Surrogate-model predictions

Be(0001) coating on MgF2(100) / ML-predicted r2SCAN+rVV10 (remark: this method failed a lab check: a work of adhesion's change between two substrates) / work of separation 0.26 J/m²
P63/mmc NiAs(10-10) on Fm-3m Ir(111) / ML-predicted r2SCAN+rVV10 / work of separation 2.88 J/m²
P-6m2 LiPd(10-11) on P63/mmc TaS2(0001) / ML-predicted r2SCAN+rVV10 / work of separation 1.94 J/m²
PtCoO2(01-12) grown on PrHg(110) / ML-predicted r2SCAN+rVV10 / work of separation 2.77 J/m²
BeS(110) grown on Li2Se(110) / ML-predicted r2SCAN+rVV10 / work of separation 0.37 J/m²
Co2MnSi(111) grown on Ni3Sn4(20-1) / ML-predicted r2SCAN+rVV10 / work of separation 3.47 J/m²
NbC(100) grown on HfSiS(001) / ML-predicted r2SCAN+rVV10 / work of separation 0.66 J/m²
TaB(001) grown on SiO2(101) [P4_12_12] / ML-predicted r2SCAN+rVV10 (remark: this method failed a lab check: work of separation) / work of separation 2.71 J/m²
P42/mnm TaO2(100) on Ccce AuSn4(001) / ML-predicted r2SCAN+rVV10 / work of separation 0.41 J/m²
HfN(100) grown on K2PtCl6(100) / ML-predicted r2SCAN+rVV10 (remark: this method failed a lab check: work of separation) / work of separation 1.09 J/m²
Pm-3n V3Si(100) on Pnma MoGe2(001) / ML-predicted r2SCAN+rVV10 / work of separation 4.4 J/m²
P4/nmm LaCuOS(001) on Pmn21 Te2SO7(010) / ML-predicted r2SCAN+rVV10 / work of separation 0.26 J/m²
Sr(10-10) grown on LaP(100) / ML-predicted r2SCAN+rVV10 (remark: this method failed a lab check: work of separation) / work of separation 0.94 J/m²
Im-3m Na(100) on Fm-3m Cu(111) / ML-predicted r2SCAN+rVV10 / work of separation 1.19 J/m²
CaI2(0001) grown on GaP(111)B / ML-predicted r2SCAN+rVV10 / work of separation 0.2 J/m²
P63/mmc Ti2InN(0001) on I4/mcm Zr2Si(211) / ML-predicted r2SCAN+rVV10 / work of separation 3.98 J/m²
K2Te(110) grown on MgGeAs2(110) / ML-predicted r2SCAN+rVV10 / work of separation 0.49 J/m²
TaN(10-10) [P-6m2] grown on YSe(100) / ML-predicted r2SCAN+rVV10 / work of separation 1.88 J/m²
Ti8C5(01-15) grown on MgMoN2(10-10) / ML-predicted r2SCAN+rVV10 (remark: this method failed a lab check: work of separation) / work of separation 4.75 J/m²
MoC(10-10) grown on Ba2ZrO4(001) / ML-predicted r2SCAN+rVV10 (remark: this method failed a lab check: work of separation) / work of separation 0.79 J/m²
K(110) on Sn-ended Ti2SnC(0001) (211 MAX structure) / ML-predicted r2SCAN+rVV10 (remark: this method has passed no lab check, and failed one on pairs that react) / work of separation 1.32 J/m²
VIr3(110) grown on ScGe(001) / ML-predicted r2SCAN+rVV10 / work of separation 4.42 J/m²
Cu3TaSe4(100) grown on Rb2Se3(010) / ML-predicted r2SCAN+rVV10 / work of separation 0.75 J/m²
LaSn3(100) grown on ThN(110) / ML-predicted r2SCAN+rVV10 / work of separation 1.85 J/m²
bcc W(110) grown on B6O(0001) / ML-predicted r2SCAN+rVV10 (remark: this method failed a lab check: work of separation) / work of separation 4.13 J/m²
cubic La2O3(110) grown on PbF2(110) / ML-predicted r2SCAN+rVV10 / work of separation 1.44 J/m²
CuAu3(100) grown on Hf3Ge2(100) / ML-predicted r2SCAN+rVV10 / work of separation 3.65 J/m²
Tl(0001) coating on B-terminated MoB2(0001) / ML-predicted r2SCAN+rVV10 (remark: this method has passed no lab check, and failed one on pairs that react) / work of separation 1.53 J/m²
P42/mnm MoO2(100) on Pnma CsPbBr3(010) / ML-predicted r2SCAN+rVV10 (remark: this method failed a lab check: work of separation) / work of separation 0.4 J/m²
In4Te3(010) grown on PbSe(100) / ML-predicted r2SCAN+rVV10 / work of separation 0.25 J/m²
Fm-3m ScSe(100) on P21/m HfTe3(001) / ML-predicted r2SCAN+rVV10 / work of separation 1.16 J/m²
V2AlC(0001) grown on AlInN2(010) [wurtzite (10-10)] / ML-predicted r2SCAN+rVV10 (remark: this method failed a lab check: work of separation) / work of separation 3.3 J/m²